Machine-learning estimates (not simulated directly).

We ran ML-r²SCAN+rVV10 on hexagonal Tb(10-10) on a cubic CdTe(110) substrate (remark: this method failed a lab check) and found that its work of separation is 1.79 J/m².

We ran ML-DFT-r2SCAN on ScNiSn2 (space group Cmcm, No. 63) and found that its bulk modulus is 93 GPa.